| compound | space group | system | method | remark | formation energy E_f of the defect with charge -1 for a Fermi level at the top of the valence band [eV] |
|---|---|---|---|---|---|
| AgMg2LaTe4 | I-42m | La vacancy, in the growth that favours it most | ML-r2SCAN+rVV10 with HSE06 band edges | further charges may be stable | 3.28 |